Estimated by a model fitted to DFT

1. Hf0.5Zr0.5O2 in hafnia's polar orthorhombic form, with Hf and Zr in alternate (001) planes, Cr in interstitial configuration with charge +3: ML-estimated r2SCAN activation energy for migration 2.65 eV
2. 3C-SiC, vacancy-assisted Fe on Si sites (with V_Si) [0]: ML-predicted HSE06 rate-limiting migration barrier 5.51 eV